# Properties predicted by machine learning

With ML-r2SCAN+U, we obtain for LiHf2O5 (Pmm2) a c_v at 298 K of 0.352 J/g·K.
Calculations on Ca4BiAsO (I4mm) with ML-r²SCAN yield a reflectivity below the band gap of 0.220.